Machine-learning estimates, not calculations

estimated r²SCAN+rVV10 run on tetragonal Ta5Si3(110) with a tetragonal Nb5Ge3(110) overlayer finished: interface separation energy = 5.8 J/m²
estimated r²SCAN+rVV10 run on Im-3m K(111) on Fm-3m Ni(111) finished: interface separation energy = 1.3 J/m²
estimated r²SCAN+rVV10 run on tetragonal Bi2O2Se(103) with a cubic SrHg(110) overlayer (remark: this method failed a lab check: work of separation) finished: interface separation energy = 1.4 J/m²
estimated r²SCAN+rVV10 run on orthorhombic Ge2ON2(110) with a cubic Ca(100) overlayer (remark: this method failed a lab check: work of separation) finished: interface separation energy = 3 J/m²
estimated r²SCAN+rVV10 run on Fd-3m LiZn(111) on Fm-3m CoSi2(111) finished: interface separation energy = 2 J/m²
estimated r²SCAN+rVV10 run on Pnma Ni2Si(001) on F-43m InP(110) (remark: this method failed a lab check: work of separation) finished: interface separation energy = 2 J/m²
estimated r²SCAN+rVV10 run on cubic BeSe(100) with a hexagonal CdSe(11-20) overlayer finished: interface separation energy = 0.9 J/m²
estimated r²SCAN+rVV10 run on Pm-3m TmMg(110) on R-3m RbLuSe2(0001) (remark: this method failed a lab check: work of separation) finished: interface separation energy = 0.3 J/m²
estimated r²SCAN+rVV10 run on Pmn21 TaIrTe4(001) on I4/mmm Pt2Si(112) finished: interface separation energy = 0.9 J/m²
estimated r²SCAN+rVV10 run on monoclinic HfTe3(001) with a cubic Ni3Ge(110) overlayer finished: interface separation energy = 2 J/m²
estimated r²SCAN+rVV10 run on SiO2(101) [I-42d] with a delafossite PtCoO2(11-20) overlayer (remark: this method failed a lab check: work of separation) finished: interface separation energy = 2.1 J/m²
estimated r²SCAN+rVV10 run on B3 AlSb(111)B with a cubic MgPd(111) overlayer (remark: this method failed a lab check: work of separation) finished: interface separation energy = 2.5 J/m²
estimated r²SCAN+rVV10 run on rosiaite-type PbSb2O6(11-20) with a trigonal Nd2O2S(0001) overlayer finished: interface separation energy = 1.4 J/m²
estimated r²SCAN+rVV10 run on t-ZrO2(001) with a hexagonal WN(10-10) overlayer (remark: this method failed a lab check: work of separation) finished: interface separation energy = 0.7 J/m²
estimated r²SCAN+rVV10 run on Pt3Sn(111) on GaN(10−10) (wurtzite structure) (remark: this method failed its lab check) finished: work of interfacial separation per unit area = 2 J/m²
estimated r²SCAN+rVV10 run on I4/mmm TiAl3(112) on Pm-3m SmRh(110) finished: interface separation energy = 2.9 J/m²